Compound, Method, Remark, ρ [g/cc]
amorphous Ta59Si41 oxide, ML-r²SCAN+rVV10, a learned potential made the glass, 5.37
amorphous Si55Co34Na11 oxide, ML-r²SCAN+rVV10, a learned potential made the glass, 2.98
melt-quenched amorphous In12Te58Sn30, ML-r²SCAN+rVV10, a learned potential made the glass, 5.95
melt-quenched amorphous Zr13Se60S27, ML-r²SCAN+rVV10, a learned potential made the glass, 3.88
a-Co81Hf13Nb6, ML-r2SCAN, a learned potential made the glass, 10.16
amorphous La81Si19 oxide, ML-r²SCAN+rVV10, a learned potential made the glass, 5.77
melt-quenched amorphous Ge30As12Sb21Ta37, ML-r²SCAN+rVV10, a learned potential made the glass, 9.74
melt-quenched amorphous As46Ge35Te14Se5, ML-r²SCAN+rVV10, a learned potential made the glass, 5.11
a-W49Ti27B24, ML-r2SCAN, a learned potential made the glass, 12.60
melt-quenched amorphous 45.2B2O3–16.1Al2O3–22.6MgO–16.1SiO2 (mol%), ML-r²SCAN+rVV10, a learned potential made the glass, 2.29
"a-Y–Zr–O–N (38 at.% Y, 4.7 at.% Zr, 38.9 at.% O and 18.3 at.% N)", ML-r²SCAN+rVV10, a learned potential made the glass, 5.08
melt-quenched amorphous 88Bi2O3–12P2O5 (mol%), ML-r²SCAN+rVV10, a learned potential made the glass, 7.92
melt-quenched amorphous Sr55Ta14Se31, ML-r²SCAN+rVV10, a learned potential made the glass, 4.55
melt-quenched amorphous Sr53Pb17Se23Te7, ML-r²SCAN+rVV10, a learned potential made the glass, 5.07
melt-quenched amorphous W48B35Si17, ML-r2SCAN, a learned potential made the glass, 13.21
melt-quenched amorphous 40.7Al2O3–32.6HfO2–19.3MgO–7.4La2O3 (mol%), ML-r²SCAN+rVV10, a learned potential made the glass, 5.24
amorphous Si69Sr31 oxynitride with 38% N, ML-r²SCAN+rVV10, a learned potential made the glass, 3.35
amorphous Sb7As5Se52Te36, ML-r²SCAN+rVV10, a learned potential made the glass, 5.10
amorphous In61Ni23Mg16 oxide, ML-r²SCAN+rVV10, a learned potential made the glass, 6.22
amorphous Al63B24Ge13 oxide, ML-r²SCAN+rVV10, a learned potential made the glass, 3.16
amorphous Co55Zr13Si32, ML-r2SCAN, a learned potential made the glass, 7.13
melt-quenched amorphous 78.6Al2O3–21.4SiO2 (mol%), ML-r²SCAN+rVV10, a learned potential made the glass, 3.08
melt-quenched amorphous 94.2SiO2–5.8Nb2O5 (mol%), ML-r²SCAN+rVV10, a learned potential made the glass, 2.43
melt-quenched amorphous 64.9ZrO2–30.4SrO–4.7Al2O3 (mol%), ML-r²SCAN+rVV10, a learned potential made the glass, 4.90